Answer: the room-temperature ML-estimated bulk modulus B of Ni0.93S0.8Te0.2 is 112 GPa.
Answer: the room-temperature ML-estimated bulk modulus B of Sr4SiW2O12 is 111 GPa.
Answer: the room-temperature ML-estimated bulk modulus B of LuRu2P2 is 134 GPa.
Answer: the room-temperature ML-estimated bulk modulus B of Ni4Sb8.1Sn3.9 is 77 GPa.
Answer: the room-temperature ML-estimated bulk modulus B of SnZn10Sb2P6 is 74 GPa.
Answer: the room-temperature ML-estimated bulk modulus B of AuIn2O3 is 109 GPa.
Answer: the room-temperature ML-estimated bulk modulus B of Ba3MgCoH6 is 25.7 GPa.
Answer: the room-temperature ML-estimated bulk modulus B of Ni3N0.49Cl0.49O0.05 is 199 GPa.